These calculated values have been blurred a little, so none is exact

At the approximate HSE06 level, a Ga_Sb substitution beside Ga substituting for Sb in zinc-blende GaSb (remark: Ga_Sb(0) may not be converged) shows a neutral-state association energy of -0.22 eV.
At the approximate HSE06 level, a complex of fluorine replacing an oxygen atom and lanthanum on the zirconium site in Hf0.5Zr0.5O2 in hafnia's polar orthorhombic form, with Hf and Zr in alternate (001) planes shows a charge-conserving binding energy for F_O(+1) + La_Zr(-1) → F_O–La_Zr(0) of 0.12 eV.